Machine-learning estimates, not calculations

o-HfO2 (space group Pca21), N_O-V_Hf pair
functional: ML-HSE06
remark: shallow levels aren't counted
(+3/0) level measured from the valence band maximum: 2.13 eV

corundum (Al2O3), nearest-neighbour pair of substitutional Y on the Al site and an extra H atom between lattice sites
functional: surrogate HSE06
binding energy at E_F = the conduction band's bottom: 0.45 eV

2H-WSe2, Li replacing a W atom paired with an O atom occupying a Se site
functional: ML-HSE06
binding energy (positive if they attract) (Fermi level at mid-gap): 0.86 eV

HfZrO4 (space group Pc), Ga at a site normally held by Hf directly beside Cu at a site normally held by Zr, an ordered alloy
functional: ML-HSE06
complex binding energy for total charge +1: 0.91 eV

wurtzite GaN, complex of chlorine replacing a nitrogen atom and sulfur in place of one nitrogen atom
functional: ML-HSE06
complex binding energy for total charge +3: -0.86 eV

In2O3 (space group Ia-3), migration of interstitial chromium, bixbyite, charge +4
functional: ML-estimated r2SCAN
migration barrier: 1.49 eV

wurtzite AlN, As on N's site next to W on Al's site
functional: ML-predicted HSE06
remark: shallow levels aren't counted
ε(0/-1) − E_V: 4.74 eV

4H-SiC, substitutional F on the Si site and Cl at a site normally held by Si on neighbouring sites
functional: ML-estimated HSE06
energy released by the reaction Cl_Si(-1) + F_Si(-1) → Cl_Si–F_Si(-2): 2.09 eV

baddeleyite (ZrO2), As on the Zr sublattice adjacent to P substituting for Zr
functional: ML-predicted HSE06
stabilization energy of the pair in As_Zr(-3) + P_Zr(-1) → As_Zr–P_Zr(-4): 0.51 eV

anatase TiO2, Sr at a site normally held by Ti and a single Zn atom replacing Ti side by side
functional: ML-HSE06
remark: shallow levels aren't counted
CBM-referenced depth of ε(0/-2): 2.44 eV

Ge (space group Fd-3m), -2 state of Ge-site Mg with an adjacent Ge vacancy, diamond-cubic
functional: ML-predicted r2SCAN
diffusion barrier: 1.06 eV

α-quartz SiO2, C in place of one Si atom next to Cd on the Si site
functional: estimated HSE06
remark: shallow levels aren't counted
transition level above valence band (0/-1): 1.98 eV